crystal & space group & case & functional & result \\
\hline
La$_2$ZnPdO$_6$ & Pca2$_1$ & temperature: 300 K & ML-DFT (r2SCAN) & isotope-pure lattice thermal conductivity (LTC) 3 W m⁻¹ K⁻¹ \\
Tl$_2$Si$_2$O$_5$ & Fm$\bar{3}$ & temperature: 300 & ML-DFT (r2SCAN) & isotopically pure average lattice thermal conductivity at 300 K (r2SCAN, BTE) 0.6 W m⁻¹ K⁻¹ \\
RhTaMoO$_7$ & P2$_1$2$_1$2 & temperature: 300 K & ML-DFT (r2SCAN) & isotope-pure lattice thermal conductivity (LTC) 6 W m⁻¹ K⁻¹ \\
Li2CS4 & C2/m & - & ML-r²SCAN+rVV10 & isotopically pure average lattice thermal conductivity at 300 K (r2SCAN, BTE) 1.6 W m⁻¹ K⁻¹ \\
Ba2CoSb2 & Ibam & - & ML-DFT (r2SCAN) & isotopically pure average lattice thermal conductivity at 300 K (r2SCAN, BTE) 1.6 W m⁻¹ K⁻¹ \\
Y2MgNiO6 & P1 & at 300 K & ML-r²SCAN+U & isotope-pure lattice thermal conductivity (LTC) 6 W m⁻¹ K⁻¹ \\
KCaTaS$_4$ & P2$_1$/m & temperature: 300 K & ML-r²SCAN+rVV10 & isotope-pure lattice thermal conductivity (LTC) 0.8 W m⁻¹ K⁻¹ \\
CaMgO$_2$ & P$\bar{3}$ & temperature: 300 & ML-DFT (r2SCAN) & isotopically pure average lattice thermal conductivity at 300 K (r2SCAN, BTE) 9 W m⁻¹ K⁻¹ \\